ML-r²SCAN predicts that Mg3SiSn2Rh8 (I4/mmm) has a lowest free-carrier plasma energy of 3.5 eV.

ML-r²SCAN predicts that In2AlMn16P2 (C2/m) has a lowest free-carrier plasma energy of 1.5 eV.